Learned estimates of DFT results (not first-principles results):

Calculations on Pm-3m KMgH3(100) on Pnma BaI2(101) with ML-r2SCAN+rVV10 with HSE06 band edges yield a valence offset (film less substrate) of 1.29 eV.

Calculations on a rhombohedral InSe(0001)/Ca₂SnO₄(010) heterostructure with ML-r2SCAN+rVV10 with HSE06 band edges yield a valence offset (film less substrate) of 1.01 eV.

Calculations on a NiWO₄(120)/RbGeI₃(100) heterostructure with ML-r2SCAN+rVV10 with HSE06 band edges yield a valence offset (film less substrate) of -3.22 eV.

With ML-r2SCAN+rVV10 with HSE06 band edges, we obtain for a NdSF(001)/cubic PbTiO₃(100) heterostructure (remark: 4f levels left out) a valence offset (film less substrate) of -0.50 eV.

Calculations on a RbMnF₃(100)/AlN(11-20) heterostructure with ML-r2SCAN+rVV10 with HSE06 band edges yield a valence offset (film less substrate) of -0.84 eV.

Calculations on a K₂Te(111)/BP(110) heterostructure with ML-r2SCAN+rVV10 with HSE06 band edges yield a valence offset (film less substrate) of 0.80 eV.

Calculations on F-43m BAs(110) on P4/nmm NaMgAs(001) with ML-r2SCAN+rVV10 with HSE06 band edges yield a valence offset (film less substrate) of -0.78 eV.

Calculations on P3121 GeO2(10-10) on R-3m RbLaO2(10-14), fit 2 with ML-r2SCAN+rVV10 with HSE06 band edges yield a valence offset (film less substrate) of -2.08 eV.

With ML-r2SCAN+rVV10 with HSE06 band edges, we obtain for a MgWO₄(010)/ZrOS(110) heterostructure a valence offset (film less substrate) of -2.01 eV.

Calculations on a Cu₂O(111)/DyNiSb(100) heterostructure with ML-r2SCAN+rVV10 with HSE06 band edges (remark: 4f levels left out) yield a valence offset (film less substrate) of -1.08 eV.

With ML-r2SCAN+rVV10 with HSE06 band edges, we obtain for I4/mmm SnF4(001) on I4/mmm Ba2ZrO4(001) a valence offset (film less substrate) of -4.67 eV.

Calculations on an Y₃TaO₇(010)/ZnAl₂O₄(110) heterostructure, coincidence cell 2 with ML-r2SCAN+rVV10 with HSE06 band edges yield a valence offset (film less substrate) of 1.03 eV.

Calculations on R3m RbIO3(11-20) on P-3m1 SrZn2As2(10-11) with ML-r2SCAN+rVV10 with HSE06 band edges yield a valence offset (film less substrate) of -3.48 eV.

Calculations on I-42d AgGaSe2(103) on P63/mmc MoSe2(0001) with ML-r2SCAN+rVV10 with HSE06 band edges yield a valence offset (film less substrate) of -0.43 eV.

Calculations on a CrGeTe₃(0001)/TeO₂(110) heterostructure, coincidence cell 2 with ML-r2SCAN+rVV10 with HSE06 band edges yield a valence offset (film less substrate) of 0.98 eV.

Calculations on a NaBr(100)/BeTe(111)B heterostructure with ML-r2SCAN+rVV10 with HSE06 band edges yield a valence offset (film less substrate) of -2.99 eV.

With ML-r2SCAN+rVV10 with HSE06 band edges, we obtain for a Cu₂O(110)/MoSe₂(0001) heterostructure a valence offset (film less substrate) of 0.32 eV.

With ML-r2SCAN+rVV10 with HSE06 band edges, we obtain for a K₂S(110)/GaAs(111)B heterostructure a valence offset (film less substrate) of -1.47 eV.

With ML-r2SCAN+rVV10 with HSE06 band edges, we obtain for a ZnO(0001)A/Mg₂Si(111) heterostructure a valence offset (film less substrate) of -2.24 eV.

With ML-r2SCAN+rVV10 with HSE06 band edges, we obtain for P-31m BaSb2O6(11-20) on Fd-3m Ge(110), fit 4 a valence offset (film less substrate) of -4.16 eV.

Calculations on Fm-3m SrCl2(110) on I-42d CdSnP2(110) with ML-r2SCAN+rVV10 with HSE06 band edges yield a valence offset (film less substrate) of -3.02 eV.

Calculations on a Sr₂GeSe₄(010)/ZnTe(110) heterostructure with ML-r2SCAN+rVV10 with HSE06 band edges yield a valence offset (film less substrate) of -0.76 eV.

With ML-r2SCAN+rVV10 with HSE06 band edges, we obtain for a ZnTe(100)/AlInAs₂(100) [zincblende (110)] heterostructure a valence offset (film less substrate) of 0.07 eV.

Calculations on P63/mmc InGaO3(11-20) on F-43m InP(110) with ML-r2SCAN+rVV10 with HSE06 band edges yield a valence offset (film less substrate) of -2.25 eV.